Surrogate-model predictions

estimated r²SCAN+rVV10 run on cubic RbAu(110) with a β-Mo2N(101) overlayer (remark: this method failed a lab check: work of separation) finished: work of separation W_sep = 1.64 J/m^2
estimated r²SCAN+rVV10 run on tetragonal Mo5Si3(100) with an orthorhombic TiGe2(111) overlayer finished: work of separation W_sep = 3.56 J/m^2
estimated r²SCAN+rVV10 run on tetragonal Sn(100) with a monoclinic MoO2(10-1) overlayer finished: work of separation W_sep = 0.74 J/m^2
estimated r²SCAN+rVV10 run on P63/mmc BN(0001) on P-3m1 CaMg2As2(0001) finished: work of separation W_sep = 0.35 J/m^2
estimated r²SCAN+rVV10 run on cubic YH2(111) with a rhombohedral Bi4Se3(0001) overlayer finished: work of separation W_sep = 1.36 J/m^2
estimated r²SCAN+rVV10 run on Pm-3m BaSnO3(110) on R-3 Ba2BiSbO6(01-12) finished: work of separation W_sep = 1.11 J/m^2
estimated r²SCAN+rVV10 run on rock-salt MgO(100) with a hexagonal TaB2(10-11) overlayer (remark: this method failed a lab check: work of separation) finished: work of separation W_sep = 0.83 J/m^2
estimated r²SCAN+rVV10 run on Cmcm SrSn(010) on I4/mcm TlInTe2(110) (remark: this method failed a lab check: work of separation) finished: work of separation W_sep = 0.92 J/m^2
estimated r²SCAN+rVV10 run on Ibam Ba2ZnSb2(010) on Pa-3 MgTe2(100) finished: work of separation W_sep = 0.54 J/m^2
estimated r²SCAN+rVV10 run on orthorhombic K2S3(010) with a tetragonal TaO2(110) overlayer (remark: this method failed a lab check: work of separation) finished: work of separation W_sep = 1.32 J/m^2
estimated r²SCAN+rVV10 run on cubic BeSe(110) with a trigonal Li2CeP2(0001) overlayer finished: work of separation W_sep = 0.4 J/m^2
estimated r²SCAN+rVV10 run on C15 YRh2(100) with a hexagonal HfB2(0001) overlayer finished: work of separation W_sep = 4.72 J/m^2
estimated r²SCAN+rVV10 run on tetragonal WSi2(001) with an orthorhombic CaAg(010) overlayer finished: work of separation W_sep = 2.02 J/m^2
estimated r²SCAN+rVV10 run on trigonal MgCl2(0001) with a monoclinic MoO2(010) overlayer (remark: this method failed a lab check: work of separation) finished: work of separation W_sep = 0.17 J/m^2
estimated r²SCAN+rVV10 run on cubic SrSe(100) with a cubic YPd3(100) overlayer (remark: this method failed a lab check: work of separation) finished: work of separation W_sep = 1.27 J/m^2
estimated r²SCAN+rVV10 run on rhombohedral KPrS2(10-14) with a bcc W(110) overlayer (remark: this method failed a lab check: work of separation) finished: work of separation W_sep = 1.27 J/m^2
estimated r²SCAN+rVV10 run on P6/mmm ThIr5(10-10) on R-3m Bi2Se3(0001) (remark: this method failed a lab check: work of separation) finished: work of separation W_sep = 1.98 J/m^2
estimated r²SCAN+rVV10 run on hexagonal Re(10-10) with a CrB-type NiB(111) overlayer finished: work of separation W_sep = 4.76 J/m^2
estimated r²SCAN+rVV10 run on tetragonal KGa3(112) with a fcc Au(100) overlayer (remark: this method failed a lab check: work of separation) finished: work of separation W_sep = 2.03 J/m^2
estimated r²SCAN+rVV10 run on tetragonal Cr5B3(001) with a fcc Pt(111) overlayer finished: work of separation W_sep = 5.96 J/m^2
estimated r²SCAN+rVV10 run on Pm-3m ScPt(110) on P42/mnm TiO2(100) (remark: this method failed a lab check: work of separation) finished: work of separation W_sep = 1.49 J/m^2
estimated r²SCAN+rVV10 run on PbFCl-type LaSF(101) with a L21 Co2FeAl(100) overlayer (remark: this method failed a lab check: work of separation) finished: work of separation W_sep = 2.08 J/m^2
estimated r²SCAN+rVV10 run on Fd-3m Bi2Ir2O7(110) on Pm-3m VTc(110) finished: work of separation W_sep = 3.66 J/m^2
estimated r²SCAN+rVV10 run on Os(0001) in contact with HfSi2(101) (remark: this method has passed no lab check, and failed one on pairs that react) finished: work of separation W_sep = 3.97 J/m^2
estimated r²SCAN+rVV10 run on P63/mmc ZrNi3(10-11) on Pnma YCuS2(100) (remark: this method failed a lab check: work of separation) finished: work of separation W_sep = 2.09 J/m^2
estimated r²SCAN+rVV10 run on tetragonal Sn(110) with a tetragonal Ni3P(110) overlayer finished: work of separation W_sep = 2.04 J/m^2
estimated r²SCAN+rVV10 run on Fd-3m HfW2(110) on Pm-3m TiTc(110) finished: work of separation W_sep = 5.28 J/m^2
estimated r²SCAN+rVV10 run on A-type Nd2O3(0001) with a cubic CuCl(111)A overlayer finished: work of separation W_sep = 0.61 J/m^2
estimated r²SCAN+rVV10 run on tetragonal SrTiN2(001) with an orthorhombic Li2PdO2(001) overlayer finished: work of separation W_sep = 1.5 J/m^2
estimated r²SCAN+rVV10 run on trigonal La2O3(0001) with a monoclinic TaAs2(20-1) overlayer (remark: this method failed a lab check: work of separation) finished: work of separation W_sep = 0.93 J/m^2
estimated r²SCAN+rVV10 run on zircon-type TaBO4(110) with a hexagonal V2AlC(10-10) overlayer (remark: this method failed a lab check: work of separation) finished: work of separation W_sep = 1.61 J/m^2
estimated r²SCAN+rVV10 run on hcp Lu(10-10) with a tetragonal MoSi2(101) overlayer finished: work of separation W_sep = 3.53 J/m^2